# Properties predicted by machine learning for possibly hypothetical materials (not simulated directly)

According to ML-r2SCAN+rVV10, P63/mmc GaS(0001) on R-3m CuAlO2(01-12) (remark: this method failed a lab check) has a work of separation of 0.38 J/m².